| compound | space group | system | method | remark | result |
|---|---|---|---|---|---|
| hexagonal Zr | P6_3/mmc | isolated Cr solute atom | ML-DFT (r2SCAN) | - | solution energy referenced to the solute's elemental chemical potential 0.8 eV |
| rhombohedral CuRuHf2 | R3 | - | ML-DFT-PBEsol | - | compression modulus 168 GPa |
| a-W–In–Si–Te (24 at.% W, 15 at.% In, 41 at.% Si and 20 at.% Te) | - | - | ML-r2SCAN with HSE06's shift | a learned potential made the glass; this method failed a lab check | predicted optical band gap E_g from the Tauc plot 1.3 eV |
| monoclinic ordered Hf0.4ZrTi0.6MoO6 | Pc | - | ML-r2SCAN+U | - | m_h 7 m_e |
| YScO3/BiScO3 on LaScO3(001) | - | - | an ML model of a dielectric-dependent hybrid with spin–orbit coupling | this method failed a lab check | ΔE_c (second layer relative to the first layer) -2.1 eV |
| triclinic RhSrBaF8 | P1 | - | ML-DFT (r2SCAN) | without LO-TO splitting | highest optical phonon frequency at Γ 593 cm^-1 |
| tetragonal In4AsSe3 | I4/mmm | - | ML-r2SCAN+rVV10 | - | plasma energy ħω_p 6.0 eV |
| Tl solute in hcp Co at 600 K | - | - | ML-DFT (r2SCAN) | - | ΔG_seg at grain boundaries -0.8 eV |
| orthorhombic Rb2PtS2(001)/B1 KF(100) | - | - | ML-r2SCAN+rVV10 | this method failed a lab check | W_sep 0.3 J/m² |
| monoclinic Mg6CBi2 | C2/m | - | ML-DFT (r2SCAN) | - | plasma energy ħω_p 3.4 eV |
| Y5Al4 | I4/mmm | (105) surface | ML-DFT (r2SCAN) | - | vacuum work function 3.4 eV |
| monoclinic Au2NiSr8 | C2/m | - | ML-DFT (r2SCAN) | - | predicted band-gap energy 0.0 eV |
| a-InZnGeOx (In:Zn:Ge = 44:38:18) | - | - | ML-r2SCAN+rVV10 | a learned potential made the glass | E-modulus 96 GPa |
| amorphous Ga48Zn38Ir14 oxide | - | - | ML-r2SCAN with HSE06's shift | a learned potential made the glass; this method failed a lab check | predicted optical band gap E_g from the Tauc plot 3.1 eV |
| AgMg(110)/CaO(001) (rock salt type) interface | - | - | ML-r2SCAN+rVV10 | this method failed a lab check | W_sep 0.7 J/m² |
| SrZrxHf1−xO3 (x = 0.5)/BaHfxTi1−xO3 (x = 0.25) heterojunction (substrate: PbSnO3(001)) | - | - | an ML model of a dielectric-dependent hybrid with spin–orbit coupling | this method failed a lab check | ΔE_c (second layer relative to the first layer) -2.2 eV |
| monoclinic WTiO5 | P2_1/c | - | ML-DFT (r2SCAN) | - | formation energy -2.7 eV atom⁻¹ |
| hexagonal Si3Ga4 | P6_3/m | temperature: 300 | ML-DFT (r2SCAN) | - | mean κ_lat at 300 K with no phonon–isotope scattering (r2SCAN phonon BTE) 8 W/(m K) |
| orthorhombic Zr2N2S | Immm | Va_S | ML-DD-RSH-CAM | further charges may be stable | donor level (+1/0) above E_v 2.2 eV |
| body-centered cubic Na(110)/tetragonal InBi(001) | - | - | ML-r2SCAN+rVV10 | this method failed a lab check | W_sep 0.8 J/m² |
| Zr6Ga3P | Pnnm | neutral Zr vacancy, Zr-rich | ML-DFT (r2SCAN) | - | E_form 2.5 eV |
| monoclinic TlCoO5P | P2_1/c | - | ML-r2SCAN+U and HSE06 | - | ε_∞ 3.8 |
| Hf3Pd12Hg | P4/mmm | Hg migration by the interstitial mechanism, path: the easiest | ML-r2SCAN on a learned potential's paths | - | migration energy 0.7 eV |
| trigonal Ta2C(10-10)/NaCl-type PaAs(100) | - | - | ML-r2SCAN+rVV10 | this method failed a lab check | W_sep 3.5 J/m² |